Predictions of a model fitted to DFT for materials that may not exist.

Compound; Space group; System; Method; Remark; Result
scheelite-structured LiYF4(112)–Sb(0001) interface; -; -; ML-r2SCAN+rVV10 with HSE06 band edges; -; electron barrier 4.3 eV
Al32 As31 Bi1; P-43m, cubic; -; ML-r2SCAN; -; mean lattice thermal conductivity with one isotope of each element at 300 K by the Boltzmann equation in r2SCAN 44 W/(m K)
ordered Ba0.2Ca0.8O; C2/m, monoclinic; O_i, growth conditions giving the lowest defect formation energy; ML-r2SCAN with HSE06 band edges; further charges may be stable; formation energy with Fermi level in mid gap 1.4 eV
Cs4TaNb2PN8; I-42d; -; ML-r2SCAN; -; electronic permittivity by r2SCAN 5.8
non-crystalline Si0.69O0.18N0.13 (2.188 g/cm3); -; -; ML-r2SCAN+rVV10; a learned potential made the glass; formation energy -0.7 eV/atom
Cl12 Cr3 Er2 F7 Re1; P2_13, cubic; -; ML-r2SCAN+U; 4f levels left out; estimated band gap 1.7 eV
Ba1 Ge1 Se4 Zn1; Ama2, orthorhombic; -; ML-r2SCAN; -; electronic permittivity 5.6
RhSbBr6; C2; -; ML-r2SCAN+rVV10; -; estimated band gap 1.3 eV
β-(Al0.375Ga0.625)2O3/β-(Al0.75Ga0.25)2O3 heterojunction grown on β-Al0.75In0.5Ga0.75O3(−201); -; -; an ML model of a dielectric-dependent hybrid+SOC; this method failed a lab check; hole barrier from the first layer into the second 0.3 eV
ordered Mg0.75Hg0.25Te; P-43m, cubic; In_Mg, growth conditions giving the lowest defect formation energy; ML-r2SCAN+rVV10 with HSE06 band edges; further charges may be stable; formation energy with Fermi level in mid gap 0.0 eV
In0.75Ga0.25As0.5625P0.4375/ZnMgTe (31.25% Zn) heterojunction grown on GaSb(001); -; -; ML-HSE06+SOC; this method failed a lab check; hole barrier from the first layer into the second 0.5 eV
InCrF6; R-3; (01-12) surface, from the bulk band edges; ML-r2SCAN+U; -; ionization energy 9.2 eV